# A fitted model's guesses (not simulated directly)

Calculations on NaBBr4 (space group P21/c) with ML-r²SCAN+rVV10 yield a predicted band gap including spin-orbit coupling of 4.95 eV.
Calculations on antisite tungsten on the selenium sublattice (W_Se) in rhombohedral WSe2 (space group R3m, #160) with ML-r²SCAN+rVV10 with HSE06 band edges (remark: further charges may be stable) yield a (1−/0) CTL below the CBM of 0.54 eV.
With ML-r²SCAN, we obtain for orthorhombic Sc4As2S9 (space group Pnma, #62) an average volume per atom of 21.4 Å³ per atom.
With ML-r²SCAN+U, we obtain for monoclinic K2Cr2SnO6 (space group C2/m, #12) (at 300 K) a heat-capacity-weighted anharmonic phonon linewidth as a percentage of frequency of 1.10.